At the ML-r2SCAN+rVV10 level, Mg2InSbTe2 (R3m) shows an average elastic wave velocity v_m of 2.10 km s⁻¹.
At the ML-DFT-r2SCAN level, Ce3IrS6 (R-3) shows an average elastic wave velocity v_m of 2.24 km s⁻¹.